Crystal  Symmetry  Case  Method  Remark  Ionization energy [eV]
monoclinic Na₃Au₂SbO₆(1 3 1) slab  C2/m  from the bulk band edges  ML-r2SCAN+U  -  4.91
monoclinic Sr₂SnP₂(1 1 1̄) slab  P2₁/c  from the bulk band edges  ML-DFT-HSE06  -  3.55
Ba2InAs2F  P42/mcm  (110) surface, from the bulk band edges  ML-DFT-HSE06  -  3.78
monoclinic C₁₀H₈Br₂CuN₂(0 0 1) slab  C2/c  from the bulk band edges  ML-DFT-HSE06  -  6.53
orthorhombic CaAgScTe₃(0 1 0) slab  Cmcm  from the bulk band edges  ML-r2SCAN+rVV10  -  3.55
orthorhombic Ag₅GeO₄(0 1 0) slab  Pnnm  from the bulk band edges  ML-DFT-HSE06  -  6.28
monoclinic FeWN₃(0 1 1) slab  P2₁/m  from the bulk band edges  ML-DFT-r2SCAN  -  6.07
tetragonal Al₄SnAs₂Te(1 0 1) slab  I4̄2m  from the bulk band edges  ML-r2SCAN+rVV10  -  5.16
rhombohedral Na₃VSe₄(0001) slab  R3c  from the bulk band edges  ML-r2SCAN+rVV10  -  4.73
orthorhombic Mn₂CrTeS₂(1 0 1) slab  Ibam  from the bulk band edges  ML-DFT-HSE06  -  5.85
triclinic Dy₂Ag₃BSe₆(0 1 1) slab  P1  from the bulk band edges  ML-DFT-r2SCAN  4f levels left out  5.39
columbite-type CdV₂O₆(3 1 0) slab  -  from the bulk band edges  ML-DFT-HSE06  -  9.06